Machine-learning estimates, not calculations

Calculations on V_Ni-mediated Y_Ni diffusion in fluorite-type nickel disilicide with surrogate r²SCAN yield a migration barrier of 3.45 eV.
With estimated r²SCAN, we obtain for V_Si-mediated La_Si diffusion in 3C-silicon carbide (+3 charge state) a migration barrier of 5.91 eV.
Calculations on carbon diffusing interstitially in wurtzite aluminum nitride (neutral) with estimated HSE yield a migration barrier of 1.89 eV.
Calculations on germanium diffusing interstitially in rhombohedral lanthanum aluminate (neutral) with estimated r²SCAN yield a migration barrier of 1.12 eV.
With ML-r²SCAN, we obtain for V_N-mediated Fe_N diffusion in rocksalt titanium nitride a migration barrier of 3.66 eV.
With ML-r²SCAN, we obtain for V_Zn-mediated Ge_Zn diffusion in zincblende zinc selenide (neutral) a migration barrier of 1.74 eV.
Calculations on gold diffusing interstitially in rhombohedral yttrium oxyfluoride (-1 charge state) with surrogate r²SCAN yield a migration barrier of 1.46 eV.
Calculations on V_In-mediated W_In diffusion in bixbyite indium oxide (-2 charge state) with estimated r²SCAN yield a migration barrier of 3.15 eV.
Calculations on phosphorus diffusing interstitially in rocksalt magnesium oxide (+5 charge state) with surrogate r²SCAN yield a migration barrier of 3.2 eV.
With ML-r²SCAN, we obtain for silicon diffusing interstitially in tetragonal tin monoxide (neutral) a migration barrier of 0.9 eV.
With ML-r²SCAN, we obtain for chromium diffusing interstitially in zincblende boron arsenide (neutral) a migration barrier of 2.28 eV.
With surrogate r²SCAN, we obtain for V_Si-mediated F_Si diffusion in C54 titanium disilicide a migration barrier of 0.99 eV.
With surrogate r²SCAN, we obtain for V_Ti-mediated Zr_Ti diffusion in rocksalt titanium carbide a migration barrier of 5.32 eV.
With ML-estimated HSE, we obtain for tantalum diffusing interstitially in zincblende zinc telluride (+2 charge state) a migration barrier of 1.51 eV.
Calculations on Ca migration by the interstitial mechanism in ZrSiO4 (I41/amd) (zircon-type, charge +2) with estimated r²SCAN yield a migration barrier of 0.22 eV.
With estimated HSE, we obtain for V_Zr-mediated Ge_Zr diffusion in tetragonal zirconia (-4 charge state) a migration barrier of 2.92 eV.